amorphous SrSiTaYOx (Sr:Si:Ta:Y = 65:23:6:6) by an ML model of a learned potential → ρ 4.39 g/cc
Bi2Pb2O5 (P-3m1, No. 164) by ML-HSE06 → predicted energy band gap 2.15 eV
WMn2 (I4/mcm, No. 140), migration of the manganese vacancy, path: the easiest by ML-r²SCAN on a learned potential's paths → activation barrier for hopping 1.08 eV
amorphous Zn53Si34Ti13 oxide by ML-r²SCAN+rVV10 (remark: a learned potential made the glass) → elastic modulus (E) 84 GPa
ZnTe (P6_3mc, No. 186), migration of the tellurium vacancy, ion charge: -2, path: the easiest by ML-r²SCAN on a learned potential's paths → activation barrier for hopping 1.67 eV
Fe15Ga6HfGe4 (Pmmm, No. 47), (021) slab by ML-r2SCAN → surface energy σ 1.62 J/m^2
Mo (Im-3m), dilute Ge solute by ML-r2SCAN → impurity solution energy relative to its pure element -0.04 eV
RuB2/AlGaAs2(001) contact by ML-r2SCAN → interfacial energy σ 1.58 J/m^2
Be7MgTe16 (R-3, No. 148), temperature: 300 by ML-r²SCAN+rVV10 → average lattice thermal conductivity κL at 300 K without isotope scattering (Boltzmann transport equation, r2SCAN) 2.35 W m⁻¹ K⁻¹
amorphous Hf72Zr12B9Ti7 oxide by ML-r2SCAN (remark: a learned potential made the glass) → zero-frequency dielectric constant 18.9
Ag2Bi2YO4Te2 (I4/mmm, No. 139) by ML-r²SCAN+rVV10 → formation enthalpy -1.43 eV atom⁻¹
Sn (I4_1/amd, No. 141), dilute limit of La doping by ML-r2SCAN → impurity solution energy relative to its pure element -1.61 eV
C13H12O6 (P2_1, No. 4) by ML-r²SCAN+rVV10 → hole effective mass 10.5 m_0
CaN2Cl2 (C2/m, No. 12) by ML-r²SCAN+rVV10 → hole effective mass 6.5 m_0
amorphous AlWTeSiOx (Al:W:Te:Si = 32:24:23:21) by ML-r²SCAN with HSE06's shift (remark: a learned potential made the glass; this method failed a lab check) → predicted Tauc gap 4.16 eV
R-3c LaAlO3(0001)/I-42d CuGaS2(103) stack by ML-r²SCAN+rVV10 with HSE06 band edges → barrier height for holes going from LaAlO3 to CuGaS2 -2.76 eV
RhTl3F6 (Fm-3m, No. 225), (331) slab, from the bulk band edges by ML-HSE06 → VBM depth below vacuum 6.11 eV
Al2RhOs (Fm-3m, No. 225) by ML-r2SCAN → bulk elastic modulus 238 GPa
AuNiNbTaS6 (Cm, No. 8) by ML-PBEsol+SOC → resistivity ρ at 300 K 127 μΩ-cm
GaSr2Ba (Cmcm, No. 63) by ML-r2SCAN → ħω_p 1.53 eV
AgHgCdInS4 (Pc), (011) surface by ML-r²SCAN+rVV10 → surface energy σ 0.46 J/m^2
Y4SeS (R3m, No. 160) by ML-r2SCAN → formation enthalpy -1.37 eV atom⁻¹
KBr(001) covered by V(110) by ML-r²SCAN+rVV10 (remark: this method failed a lab check) → work of separation (WoS) 0.50 J/m^2
CdCeRbTe3 (Cmcm, No. 63) by ML-r²SCAN and r²SCAN+rVV10 → static dielectric constant ε0 11.3